TaIr6Au5 in Cmmm by ML-r2SCAN meta-GGA → visible light transmittance of a 10 nm film 17 %
ScZrSbIn in P4mm by ML-r2SCAN meta-GGA → visible light transmittance of a 10 nm film 27 %
Ba2Au7As in P-4m2 by ML-r2SCAN meta-GGA → visible light transmittance of a 10 nm film 33 %
V6PdSn in Pm-3 by ML-r2SCAN meta-GGA → visible light transmittance of a 10 nm film 16 %
Zr16CrIr4Rh3 in P4/m by ML-r2SCAN meta-GGA → visible light transmittance of a 10 nm film 20 %
MnVCa6 in Cmmm by ML-r2SCAN meta-GGA → visible light transmittance of a 10 nm film 52 %
ScNbNiAl in P4mm by ML-r2SCAN meta-GGA → visible light transmittance of a 10 nm film 21 %
In8O3N5 in R-3m by ML-r2SCAN meta-GGA → visible light transmittance of a 10 nm film 85 %
LaAgIrCu2 in P4/nmm by ML-r2SCAN meta-GGA → visible light transmittance of a 10 nm film 22 %
CuAuIn2Se4 in I-42m by ML-r²SCAN+rVV10 → visible light transmittance of a 10 nm film 58 %
Sc4PtGaO in Cmcm by ML-r2SCAN meta-GGA → visible light transmittance of a 10 nm film 28 %
IrTeS4 in C2/m by ML-r²SCAN+rVV10 → visible light transmittance of a 10 nm film 32 %
Y2SiTe in I41/amd by ML-r²SCAN+rVV10 → visible light transmittance of a 10 nm film 41 %
Zr2RuPd2 in I4/mmm by ML-r2SCAN meta-GGA → visible light transmittance of a 10 nm film 24 %
TiAlGe in Cmcm by ML-r2SCAN meta-GGA → visible light transmittance of a 10 nm film 19 %
Sc2NiAl8 in P4/mmm by ML-r2SCAN meta-GGA → visible light transmittance of a 10 nm film 16 %